Wherever a method is named below, the value is a machine-learned estimate of what it would give, not a calculation or measurement. Some random noise has been added.

Evaluating the defect binding energy (pair and separate parts all uncharged, positive means bound) for a pair of adjacent defects in wurtzite GaN comprising Hf at an interstitial site and the Ag_Ga substitutional defect with ML-predicted HSE06 gives about 5.2 eV.
For the neutral-state binding energy of the Fe adatom and the Cr-on-W substitution on neighbouring sites in monolayer WS2, ML-predicted HSE06 yields 2.07 eV.
In the case of an extra Mo atom between lattice sites with the Fe interstitial as its nearest neighbour in anatase TiO2, the neutral complex binding energy from ML-predicted HSE06 is 0.6 eV.
The ML-predicted HSE06 data give the binding energy (cost of moving the two defects far apart, all species neutral) for Au at an interstitial site immediately neighbouring the Al_i defect in bulk 2H-WSe2 as 0.7 eV.
ML-predicted HSE06 pair binding energy for Pd at an interstitial site and the Cu interstitial side by side in quartz-type GeO2 (remark: all defects neutral): about 1.1 eV.
As for one S atom in place of a host O atom immediately neighbouring one Sb atom in place of a host O atom in La2O3 (P-3m1), the pair stabilization energy (energy saved by combining two neutral defects into a neutral complex) with ML-predicted HSE06 comes out at about -1.2 eV.
Applied to Pt on the Al sublattice with a vacant N site as its nearest neighbour in wurtzite AlN, ML-predicted HSE06 gives the pair stabilization energy (energy saved by combining two neutral defects into a neutral complex) as 3.5 eV.
If you need the pair stabilization energy (energy saved by combining two neutral defects into a neutral complex) for an extra B atom between lattice sites and Bi at a site normally held by O in adjacent positions in the polar orthorhombic HfO2 lattice, ML-predicted HSE06 gives about 2.93 eV.
Result for the Ti_i defect and a single Te atom replacing S on neighbouring sites in bulk 2H-WS2 (remark: all defects neutral), ML-predicted HSE06 level, pairwise binding energy: 0.1 eV.
If you need the pair stabilization energy (energy saved by combining two neutral defects into a neutral complex) for the first-neighbour pair formed by one Bi atom in place of a host O atom and the As_O substitutional defect in HfZrO4 (Pc), ML-predicted HSE06 gives about 2.3 eV.
In the case of one Hf atom in place of a host Be atom directly beside In on the Be sublattice in BeO (P63mc), the defect binding energy (pair and separate parts all uncharged, positive means bound) from ML-predicted HSE06 is about -0.4 eV.
According to ML-predicted HSE06, the pair binding strength (energy by which the neutral pair lies below its separate neutral constituents) for the 1NN complex of one O atom in place of a host Mo atom with one Au atom adsorbed on the sheet in monolayer MoTe2 equals 1.7 eV.
The ML-predicted HSE06 pair dissociation energy (energy needed to split the neutral pair into isolated neutral defects) for a pair of adjacent defects in ZnS comprising F on the S sublattice and substitutional Nb on the Zn site is 1.2 eV.
ML-predicted HSE06 puts the association energy (energy released on pairing, with all species neutral) for a defect pair in Al2O3 (C2/m) with a single S interstitial next to Cd at a site normally held by Al at 2.05 eV.
ML-predicted HSE06 | the Li interstitial with the Al interstitial as its nearest neighbour in SiO2 (P3221) | defect-pair binding energy (all species neutral, positive for attraction) | about 0.51 eV
When a single Zr interstitial immediately neighbouring an interstitial Li atom in bixbyite Sc2O3 (remark: all defects neutral) is treated with ML-predicted HSE06, the binding energy is -0.4 eV.
Note on an adsorbed Zr atom next to an added Ni atom on top of the layer in monolayer MoS2: binding energy (drop in energy from two distant neutral defects to one neutral pair) with ML-predicted HSE06 is about 1.98 eV.
The ML-predicted HSE06 prediction for the pair binding energy (neutral charge states, negative if unbound) of the nearest-neighbour pair of Se substituting for P and substitutional Cu on the In site in InP is 1.5 eV.
